- monoclinic LiMg8Ni2Ag7Pd14 (space group #12): ML-DFT-r2SCAN volume-normalised absorption cross-section of a small spherical particle in water over 700–1350 nm 4.95 μm²/μm³
- tetragonal LaMgAl6Zn6Ag4Pt4 (space group #139): ML-DFT-r2SCAN volume-normalised absorption cross-section of a small spherical particle in water over 700–1350 nm 3.73 μm²/μm³
- rhombohedral Zr5Bi (space group #155): ML-DFT-r2SCAN volume-normalised absorption cross-section of a small spherical particle in water over 700–1350 nm 4.20 μm²/μm³
- rhombohedral Si2Ir5Pt3S8O12 (space group #160): ML-DFT-r2SCAN volume-normalised absorption cross-section of a small spherical particle in water over 700–1350 nm 3.88 μm²/μm³
- monoclinic Ti3TePdRuRh4 (space group #12): ML-DFT-r2SCAN volume-normalised absorption cross-section of a small spherical particle in water over 700–1350 nm 3.16 μm²/μm³
- BaCa2Si4 (space group Immm): ML-DFT-r2SCAN volume-normalised absorption cross-section of a small spherical particle in water over 700–1350 nm 11.2 μm²/μm³
- orthorhombic Hf2Al5GaAgAu3 (space group #69): ML-DFT-r2SCAN volume-normalised absorption cross-section of a small spherical particle in water over 700–1350 nm 4.60 μm²/μm³
- orthorhombic Nb3Zn (space group #63): ML-DFT-r2SCAN volume-normalised absorption cross-section of a small spherical particle in water over 700–1350 nm 3.45 μm²/μm³
- Ba4Al9Si3Pd8 (space group I4/mmm): ML-DFT-r2SCAN volume-normalised absorption cross-section of a small spherical particle in water over 700–1350 nm 6.31 μm²/μm³
- monoclinic FeMo10 (space group #12): ML-DFT-r2SCAN volume-normalised absorption cross-section of a small spherical particle in water over 700–1350 nm 3.28 μm²/μm³
- tetragonal Ru2VZn (space group #123): ML-DFT-r2SCAN volume-normalised absorption cross-section of a small spherical particle in water over 700–1350 nm 2.97 μm²/μm³
- LaIr2GaAs (space group Amm2): ML-DFT-r2SCAN volume-normalised absorption cross-section of a small spherical particle in water over 700–1350 nm 5.58 μm²/μm³
- tetragonal Sc8Hf (space group #139): ML-DFT-r2SCAN volume-normalised absorption cross-section of a small spherical particle in water over 700–1350 nm 6.64 μm²/μm³
- Sm2AlGe3 (space group Pnma): ML-DFT-r2SCAN volume-normalised absorption cross-section of a small spherical particle in water over 700–1350 nm 4.85 μm²/μm³
- tetragonal Ca2Pd3CuGa4 (space group #115): ML-DFT-r2SCAN volume-normalised absorption cross-section of a small spherical particle in water over 700–1350 nm 3.25 μm²/μm³
- orthorhombic Th18In10CuNi5Ag2 (space group #71): ML-DFT-r2SCAN volume-normalised absorption cross-section of a small spherical particle in water over 700–1350 nm 3.91 μm²/μm³
- Sr2CaMg (space group Cmcm): ML-DFT-r2SCAN volume-normalised absorption cross-section of a small spherical particle in water over 700–1350 nm 6.27 μm²/μm³
- Na5CuTe4 (space group I4/m): ML-DFT-r2SCAN volume-normalised absorption cross-section of a small spherical particle in water over 700–1350 nm 19.7 μm²/μm³
- triclinic La4Mg2Cu3RuAu5 (space group #2): ML-DFT-r2SCAN volume-normalised absorption cross-section of a small spherical particle in water over 700–1350 nm 5.28 μm²/μm³
- monoclinic Ti5CuGa3 (space group #5): ML-DFT-r2SCAN volume-normalised absorption cross-section of a small spherical particle in water over 700–1350 nm 4.90 μm²/μm³
- tetragonal ZrPt5Sn (space group #123): ML-DFT-r2SCAN volume-normalised absorption cross-section of a small spherical particle in water over 700–1350 nm 1.90 μm²/μm³
- tetragonal TiRuRh6 (space group #123): ML-DFT-r2SCAN volume-normalised absorption cross-section of a small spherical particle in water over 700–1350 nm 1.96 μm²/μm³
- orthorhombic Sr2Ga2Sn (space group #71): ML-DFT-r2SCAN volume-normalised absorption cross-section of a small spherical particle in water over 700–1350 nm 5.31 μm²/μm³
- orthorhombic Pd5CuBi2 (space group #51): ML-DFT-r2SCAN volume-normalised absorption cross-section of a small spherical particle in water over 700–1350 nm 4.56 μm²/μm³